Values estimated by a neural network for real and hypothetical materials (not first-principles results)

Calculations on Zn$_{19}$Ag$_3$Pt$_3$Au$_3$ intermetallic [P$\bar{6}$m2] with ML-r2SCAN meta-GGA yield an elastic stiffness C11 of 172 GPa.